compound; theory; remark; estimated optical band gap (Tauc) [eV]
melt-quenched amorphous (Y0.68Bi0.32)2O3; ML-r2SCAN with HSE06's shift; "a learned potential made the glass; this method failed a lab check"; 3.51
amorphous Ta56Mg26Hf14Zr4 oxide; ML-r2SCAN with HSE06's shift; "a learned potential made the glass; this method failed a lab check"; 4.86
amorphous Fe46Nb39Si15 oxide; ML-r2SCAN with HSE06's shift; "a learned potential made the glass; this method failed a lab check"; 4.14
amorphous Ge67Nb24Si9 oxide; ML-r2SCAN with HSE06's shift; "a learned potential made the glass; this method failed a lab check"; 4.87
melt-quenched amorphous (Zr0.71Hf0.21Ge0.08)O2; ML-r2SCAN with HSE06's shift; "a learned potential made the glass; this method failed a lab check"; 5.13
melt-quenched amorphous Y19.8Si18.1Al4.2O28.9N28.9; ML-r2SCAN with HSE06's shift; "a learned potential made the glass; this method failed a lab check"; 4.15
melt-quenched amorphous Si-Ba-Li-O (cation ratio Si:Ba:Li = 57:34:9); ML-r2SCAN with HSE06's shift; "a learned potential made the glass; this method failed a lab check"; 6.06
melt-quenched amorphous Hf-Y-Zr-O (cation ratio Hf:Y:Zr = 52:26:22); ML-r2SCAN with HSE06's shift; "a learned potential made the glass; this method failed a lab check"; 5.34
amorphous Si65B22Al8Sn5 oxynitride with 21% N; ML-r2SCAN with HSE06's shift; "a learned potential made the glass; this method failed a lab check"; 4.97
melt-quenched amorphous Si-Ba-Ca-B-O (cation ratio Si:Ba:Ca:B = 49:21:18:12); ML-r2SCAN with HSE06's shift; "a learned potential made the glass; this method failed a lab check"; 6.32
amorphous Sb41P24Te35; ML-r2SCAN with HSE06's shift; "a learned potential made the glass; this method failed a lab check"; 0.44
melt-quenched amorphous P-Na-Nb-O (cation ratio P:Na:Nb = 72:16:12); ML-r2SCAN with HSE06's shift; "a learned potential made the glass; this method failed a lab check"; 4.61
melt-quenched amorphous gallium-antimony-selenium (3 at.% Ga, 5 at.% Sb and 92 at.% Se); ML-r2SCAN with HSE06's shift; "a learned potential made the glass; this method failed a lab check"; 1.34
melt-quenched amorphous Si-Al-Nb-O (cation ratio Si:Al:Nb = 34:33:33); ML-r2SCAN with HSE06's shift; "a learned potential made the glass; this method failed a lab check"; 4.57
melt-quenched amorphous germanium-silicon-tellurium (6 at.% Ge, 14 at.% Si and 80 at.% Te); ML-r2SCAN with HSE06's shift; "a learned potential made the glass; this method failed a lab check"; 0.74
melt-quenched amorphous germanium-antimony-selenium (37 at.% Ge, 36 at.% Sb and 27 at.% Se); ML-r2SCAN with HSE06's shift; "a learned potential made the glass; this method failed a lab check"; 0.31
melt-quenched amorphous germanium-arsenic-tellurium-sulfur (15 at.% Ge, 36 at.% As, 33 at.% Te and 16 at.% S); ML-r2SCAN with HSE06's shift; "a learned potential made the glass; this method failed a lab check"; 0.84
melt-quenched amorphous Ti-Y-O (cation ratio Ti:Y = 56:44); ML-r2SCAN with HSE06's shift; "a learned potential made the glass; this method failed a lab check"; 4.33
melt-quenched amorphous Ti-doped WO3 (4 cation % Ti); ML-r2SCAN with HSE06's shift; "a learned potential made the glass; this method failed a lab check"; 3.92
amorphous Si66La14Al12Zr8 oxide; ML-r2SCAN with HSE06's shift; "a learned potential made the glass; this method failed a lab check"; 6.20
melt-quenched amorphous (Ge0.63Ti0.28Si0.09)O2; ML-r2SCAN with HSE06's shift; "a learned potential made the glass; this method failed a lab check"; 4.81
melt-quenched amorphous Al-Ba-O (cation ratio Al:Ba = 71:29); ML-r2SCAN with HSE06's shift; "a learned potential made the glass; this method failed a lab check"; 5.38
amorphous Al53Ba26Si14Sr7 oxide; ML-r2SCAN with HSE06's shift; "a learned potential made the glass; this method failed a lab check"; 5.56
amorphous Zn oxynitride with 5% N; ML-r2SCAN with HSE06's shift; "a learned potential made the glass; this method failed a lab check"; 2.05
melt-quenched amorphous germanium-arsenic-antimony-tellurium (43 at.% Ge, 15 at.% As, 5 at.% Sb and 37 at.% Te); ML-r2SCAN with HSE06's shift; "a learned potential made the glass; this method failed a lab check"; 0.37
amorphous Ti92Si8 oxide; ML-r2SCAN with HSE06's shift; "a learned potential made the glass; this method failed a lab check"; 4.04
melt-quenched amorphous Al41.2W2.2O33.4N23.2; ML-r2SCAN with HSE06's shift; "a learned potential made the glass; this method failed a lab check"; 4.08
amorphous Al52Ba38Hf10 oxide; ML-r2SCAN with HSE06's shift; "a learned potential made the glass; this method failed a lab check"; 5.28
melt-quenched amorphous Ti/Al-doped HfO2 (17 cation % Ti and 6 cation % Al); ML-r2SCAN with HSE06's shift; "a learned potential made the glass; this method failed a lab check"; 4.33
melt-quenched amorphous germanium-antimony-selenium-sulfur (5 at.% Ge, 32 at.% Sb, 60 at.% Se and 3 at.% S); ML-r2SCAN with HSE06's shift; "a learned potential made the glass; this method failed a lab check"; 1.44
melt-quenched amorphous Ca-Te-O (cation ratio Ca:Te = 58:42); ML-r2SCAN with HSE06's shift; "a learned potential made the glass; this method failed a lab check"; 3.87
melt-quenched amorphous Hf-Ge-W-In-O (cation ratio Hf:Ge:W:In = 41:31:21:7); ML-r2SCAN with HSE06's shift; "a learned potential made the glass; this method failed a lab check"; 4.34